Note: every value here is a machine-learned estimate of the named method's result; none was calculated or measured. Some random noise has been added.

Question: For a film of Al(111) on Si3N4(10-10) (β-silicon nitride structure) with 6.8e14 atoms/cm² of Zr at the interface (remark: not checked against measurements), what is the work of separation (relaxed separated slabs minus the joined interface, per unit area, with the impurity on its preferred side) in surrogate DFT (r2SCAN)? Answer: about 2.90 J/m2.
We consider a layer of Sb(0001) on a substrate of Si-terminated CoSi(111) (FeSi type) with 6.8 atoms of S per square nanometre sandwiched between them (remark: not checked against measurements), for which the surrogate DFT (r2SCAN) relaxed separation work (lower of the values for leaving the impurity on the film or on the substrate) is 0.2 J/m2.
The relaxed interfacial work of separation that surrogate r2SCAN+rVV10 assigns to a layer of TiN(001) on a substrate of NiSi2(110) (fluorite type) with 1.2e15 B atoms per square centimetre sandwiched between them (remark: this method has passed no lab check, and failed one on pairs that react) is 1.8 J/m2.
The surrogate DFT (r2SCAN) relaxed film-substrate work of separation for the interface between Nb(110) and HfSiO4(101) (zircon type) containing 11.4 atoms of H per square nanometre (remark: not checked against measurements) is 0.8 J/m2.
The surrogate r2SCAN+rVV10 result for the relaxed separation work of In(101) deposited over a sheet density of 7.3e14 C atoms per cm² on TaN(110) (rock salt structure) (remark: this method has passed no lab check, and failed one on pairs that react) is 1.9 J/m2.
The work of separation obtained with surrogate r2SCAN+rVV10 for NiAl(110) bonded to MgF2(100) (rutile type) with a sheet density of 3.6e14 B atoms per cm² in between (remark: this method failed a lab check: a work of adhesion's change between two substrates) is about 0.2 J/m2.
The surrogate r2SCAN+rVV10 prediction for the relaxed separation work (lower of the values for leaving the impurity on the film or on the substrate) of Sn(100) in contact with Pd2Si(11-21) (Fe2P type) across an interface containing Mg at a coverage of 1/4 ML (remark: this method has passed no lab check, and failed one on pairs that react) is 1.8 J/m2.
Using surrogate DFT (r2SCAN), we find that the relaxed work of adhesion for the Pd(001)/C-terminated WC(0001) (tungsten carbide type) junction incorporating a sheet density of 1.1e15 C atoms per cm² (remark: not checked against measurements) is about 3.4 J/m2.
For Al(111) on Si3N4(10-10) (β-silicon nitride structure) with B impurities at 3.4e14 cm⁻² where the two meet (remark: this method failed its lab check), surrogate r2SCAN+rVV10 gives the relaxed film-substrate work of separation as 2.5 J/m2.
The surrogate r2SCAN+rVV10 data give the relaxed work of separation (cost per unit area of detaching the film, with the impurity on the more favourable face) for the Au(111)/KCl(001) (rock salt type) stack with 2.6 atoms/nm² of Ti between the layers (remark: this method failed a lab check: a work of adhesion's change between two substrates) as 0.51 J/m2.
Turning to Ca(001) on Ga2O3(100) (β-gallia structure) with 1.4e15 Mg atoms per square centimetre where the two meet (remark: not checked against measurements), the surrogate DFT (r2SCAN) film-substrate work of separation (including relaxation, with the impurity remaining on the surface where it is more stable) amounts to 1.2 J/m2.
The surrogate r2SCAN+rVV10 result for the relaxed separation work of the RuAl(110)/ReB2(11-20) (rhenium diboride type) interface after the addition of an amount of Cl equivalent to 0.42 ML (remark: this method has passed no lab check, and failed one on pairs that react) is 0.88 J/m2.
According to surrogate DFT (r2SCAN), the relaxed adhesion energy (work per area to split the interface, minimized over which surface keeps the impurity) for the interface between Au(001) and WB(112) (α-MoB type) containing 2.6 Mg atoms per square nanometre (remark: not checked against measurements) equals 1.82 J/m2.
Our surrogate r2SCAN+rVV10 estimate of the interfacial work of separation for the In(101)/SrO(001) (rock salt type) junction incorporating 6.7 atoms/nm² of F (remark: this method failed a lab check: a work of adhesion's change between two substrates) is about 1.30 J/m2.
Within surrogate DFT (r2SCAN), the relaxed work of separation (impurity left on the energetically preferred surface) for an interface holding 0.40 ML of O between Ru(0001) and TaN(10-10) (tungsten carbide structure) (remark: not checked against measurements) comes to 0.5 J/m2.
